triclinic CsTlCaSi4O10 (P-1, No. 2), 300 K by ML-DFT-r2SCAN => 100 × τ_4ph⁻¹/τ_total⁻¹ for heat-carrying modes 18
YLiO3 (Pnma) by ML-r2SCAN+U => effective mass of electrons along the crystallographic c axis 3 m0